Surrogate-model predictions

Calculations on cubic Ge(111) with a rhombohedral Bi(0001) overlayer with estimated r²SCAN+rVV10 (remark: this method failed a lab check: work of separation) yield a work of separation of 0.86 J/m2.

With estimated r²SCAN+rVV10, we obtain for tetragonal TaMoN(001) with an α-W(111) overlayer a work of separation of 2.68 J/m2.

Calculations on orthorhombic FeP₂(001) with a rhombohedral Al₆Ge₅(10-11) overlayer with estimated r²SCAN+rVV10 yield a work of separation of 2.33 J/m2.

Calculations on monoclinic Pt₃Si(11-1) with a hexagonal WC(10-11) overlayer with estimated r²SCAN+rVV10 yield a work of separation of 4.3 J/m2.

Calculations on a W(110)/cubic perovskite-structured KTaO₃(110) stack with estimated r²SCAN+rVV10 (remark: this method failed a lab check: a work of adhesion's change between two substrates) yield a work of separation of 1.65 J/m2.

Calculations on skutterudite IrAs₃(100) with a cubic RbI(100) overlayer with estimated r²SCAN+rVV10 yield a work of separation of 0.22 J/m2.

Calculations on rhombohedral GeTe(11-20) with an orthorhombic K₂Se₃(100) overlayer with estimated r²SCAN+rVV10 yield a work of separation of 0.56 J/m2.

With estimated r²SCAN+rVV10, we obtain for cubic Laves phase LuIr₂(111) with a cubic TmMg(100) overlayer a work of separation of 4.12 J/m2.

Calculations on orthorhombic LaRh(010) with a CsCl-type TiTc(100) overlayer with estimated r²SCAN+rVV10 yield a work of separation of 2.64 J/m2.

With estimated r²SCAN+rVV10, we obtain for monoclinic In₆S₇(101) with a rhombohedral Sr₂NBr(0001) overlayer a work of separation of 0.54 J/m2.

With estimated r²SCAN+rVV10, we obtain for hexagonal MnSb(10-10) with a hexagonal TiB₂(10-11) overlayer a work of separation of 2.19 J/m2.

With estimated r²SCAN+rVV10, we obtain for Cmcm ZrSi(010) on Fddd TiSi2(111) a work of separation of 2.28 J/m2.

With estimated r²SCAN+rVV10, we obtain for cubic TiW(111) [bcc (111)] with a cubic ScSe(100) overlayer a work of separation of 2.14 J/m2.

Calculations on orthorhombic YSi(001) with an α-Ti₃AlC₂(0001) overlayer with estimated r²SCAN+rVV10 yield a work of separation of 2.71 J/m2.

Calculations on Im-3m Fe(110) on P213 RuGe(100) with estimated r²SCAN+rVV10 (remark: this method failed a lab check: work of separation) yield a work of separation of 3.73 J/m2.

With estimated r²SCAN+rVV10, we obtain for tetragonal YSi₂(001) with a C15 PrPt₂(111) overlayer a work of separation of 3.22 J/m2.

With estimated r²SCAN+rVV10, we obtain for trigonal CaZn₂As₂(0001) with a rhombohedral SnSb₂Te₄(0001) overlayer a work of separation of 0.48 J/m2.

Calculations on a Ba(110)/CrB-structured TaB(101) stack with estimated r²SCAN+rVV10 (remark: this method has passed no lab check, and failed one on pairs that react) yield a work of separation of 1.75 J/m2.

With estimated r²SCAN+rVV10, we obtain for cubic C(110) with a tetragonal RbN₃(001) overlayer a work of separation of 1.14 J/m2.

With estimated r²SCAN+rVV10, we obtain for trigonal GeO₂(10-10) with a cubic VH₂(110) overlayer (remark: this method failed a lab check: work of separation) a work of separation of 2.7 J/m2.

With estimated r²SCAN+rVV10, we obtain for tetragonal AgAuF₄(100) with an orthorhombic SiSe₂(110) overlayer a work of separation of 0.34 J/m2.

Calculations on Cmcm CaAg(010) on Fddd RuAl2(111) with estimated r²SCAN+rVV10 (remark: this method failed a lab check: work of separation) yield a work of separation of 1.66 J/m2.

With estimated r²SCAN+rVV10, we obtain for D03 LaMg₃(111) with a H-phase Ti₂AlN(0001) overlayer a work of separation of 2.79 J/m2.

With estimated r²SCAN+rVV10, we obtain for orthorhombic Ca₃GeO(121) with an orthorhombic Ca₂SnO₄(101) overlayer a work of separation of 1.47 J/m2.